Machine-learning estimates, not calculations

| Formula | Space group | System | Theory | Activation energy for migration [eV] |
|---|---|---|---|---|
| InP | - | Al(In) diffusing via V(In) [-3], zinc-blende | estimated HSE06 | 2.27 |
| HfO2 | Pca21 | Sc migration by the interstitial mechanism, polar orthorhombic, charge +3 | ML-r2SCAN | 2.45 |